# Properties predicted by machine learning (not simulated directly)

compound & functional & remark & result \\
\hline
amorphous Zr0.9Nb0.1O1.49N0.37 on Si & ML-r²SCAN with hybrid band edges, after melting in r²SCAN & this method failed a lab check & conduction band offset (Zr$_{0.9}$Nb$_{0.1}$O$_{1.49}$N$_{0.37}$ relative to Si) 0.55 eV \\
amorphous Al0.8Ge0.2O1.6 on GaN & ML-r²SCAN with hybrid band edges & a learned potential made the glass; this method failed a lab check & conduction band offset (Al$_{0.8}$Ge$_{0.2}$O$_{1.6}$ relative to GaN) 2.17 eV \\
amorphous Ta$_{0.9}$Mg$_{0.1}$O$_{2.35}$/GaN gate stack & ML-r²SCAN with hybrid band edges & a learned potential made the glass; this method failed a lab check & conduction band offset (Ta$_{0.9}$Mg$_{0.1}$O$_{2.35}$ relative to GaN) 1.34 eV \\
amorphous Hf$_{x}$Zr$_{1-x}$O$_{2}$ (x = 0.8)/monolayer MoS$_{2}$ gate stack & ML-r²SCAN with hybrid band edges & a learned potential made the glass; this method failed a lab check & conduction band offset (Hf$_{0.8}$Zr$_{0.2}$O$_{2}$ relative to MoS$_{2}$) 2.22 eV \\
amorphous Y$_{0.9}$Hf$_{0.1}$O$_{1.55}$/monolayer MoTe$_{2}$ gate stack & ML-r²SCAN with hybrid band edges & a learned potential made the glass; this method failed a lab check & conduction band offset (Y$_{0.9}$Hf$_{0.1}$O$_{1.55}$ relative to MoTe$_{2}$) 2.80 eV \\
amorphous Si$_{0.6}$Al$_{0.4}$O$_{1.8}$/InGaAs$_{2}$ gate stack & ML-r²SCAN with hybrid band edges & a learned potential made the glass; this method failed a lab check & conduction band offset (Si$_{0.6}$Al$_{0.4}$O$_{1.8}$ relative to InGaAs$_{2}$) 4.37 eV \\
amorphous Ga$_{2}$Hf$_{2}$O$_{7}$/monolayer MoTe$_{2}$ gate stack & ML-r²SCAN with hybrid band edges & a learned potential made the glass; this method failed a lab check & conduction band offset (Ga$_{2}$Hf$_{2}$O$_{7}$ relative to MoTe$_{2}$) 0.93 eV \\
amorphous Y$_{0.8}$Si$_{0.2}$O$_{0.64}$N$_{0.64}$/GaN gate stack & ML-r²SCAN with hybrid band edges & a learned potential made the glass; this method failed a lab check & conduction band offset (Y$_{0.8}$Si$_{0.2}$O$_{0.64}$N$_{0.64}$ relative to GaN) 1.03 eV \\
amorphous Ga0.9Ge0.1O1.13N0.28 on GaN & ML-r²SCAN with hybrid band edges & a learned potential made the glass; this method failed a lab check & conduction band offset (Ga$_{0.9}$Ge$_{0.1}$O$_{1.13}$N$_{0.28}$ relative to GaN) 0.27 eV \\
amorphous Ta$_{0.7}$Ho$_{0.3}$O$_{2.2}$/4H-SiC gate stack & ML-r²SCAN with hybrid band edges & a learned potential made the glass; this method failed a lab check; 4f levels left out & conduction band offset (Ta$_{0.7}$Ho$_{0.3}$O$_{2.2}$ relative to 4H-SiC) 0.32 eV \\
amorphous Zn$_{0.7}$Zr$_{0.3}$O$_{0.79}$N$_{0.34}$/SiGe gate stack & ML-r²SCAN with hybrid band edges & a learned potential made the glass; this method failed a lab check & conduction band offset (Zn$_{0.7}$Zr$_{0.3}$O$_{0.79}$N$_{0.34}$ relative to SiGe) 0.39 eV \\
amorphous Y$_{0.7}$Ti$_{0.3}$ON$_{0.43}$/4H-SiC gate stack & ML-r²SCAN with hybrid band edges & a learned potential made the glass; this method failed a lab check & conduction band offset (Y$_{0.7}$Ti$_{0.3}$O$_{1}$N$_{0.43}$ relative to 4H-SiC) -0.28 eV \\
amorphous Pr$_{0.6}$Sc$_{0.4}$O$_{1.5}$/GaN gate stack & ML-r²SCAN with hybrid band edges & a learned potential made the glass; this method failed a lab check; 4f levels left out & conduction band offset (Pr$_{0.6}$Sc$_{0.4}$O$_{1.5}$ relative to GaN) 1.59 eV \\
amorphous Ti$_{0.8}$In$_{0.2}$Se$_{1.9}$/GaN gate stack & ML-r²SCAN with hybrid band edges & a learned potential made the glass; this method failed a lab check & conduction band offset (Ti$_{0.8}$In$_{0.2}$Se$_{1.9}$ relative to GaN) 0.63 eV \\
amorphous B$_{0.9}$Si$_{0.1}$O$_{2.45}$/GaN gate stack & ML-r²SCAN with hybrid band edges & a learned potential made the glass; this method failed a lab check & conduction band offset (B$_{0.9}$Si$_{0.1}$O$_{2.45}$ relative to GaN) 4.43 eV \\
amorphous Y$_{0.9}$Lu$_{0.1}$O$_{1.29}$N$_{0.14}$/SiGe gate stack & ML-r²SCAN with hybrid band edges & a learned potential made the glass; this method failed a lab check & conduction band offset (Y$_{0.9}$Lu$_{0.1}$O$_{1.29}$N$_{0.14}$ relative to SiGe) 1.73 eV \\